ML-DFT (r2SCAN) gives AgGaSiS4 [I-42m] a longitudinal sound speed of 4.52 km/s.

ML-r2SCAN+rVV10 gives BeZnTeS [P-1] a universal anisotropy index of 0.59.

ML-DFT (r2SCAN) gives SrPdRuSi2 [I-4m2] a mean interband ε2 from 800 to 2500 nm of 23.7.

ML-r2SCAN+SOC gives Cs6H3ClF2 [C2/m] a valence spin splitting of 0.00 meV.

ML-DFT (r2SCAN) gives Mg8SrGa2 [C2/m] an elastic constant (C33) of 66 GPa.

ML-r2SCAN+SOC predicts that BeZn2CdSe4 [P-3m1] has a conduction spin splitting coefficient α of 0.0005 eV Å.

ML-DFT (r2SCAN) predicts that Ti5ZnIn4 [P4/mmm] has a states at Fermi level with spin-orbit coupling of 0.514 per eV per atom.

ML-r2SCAN+U and HSE06 predicts that LaHf2MgScNi2O10 [Pc] has a highest polar longitudinal frequency of 737 cm-1.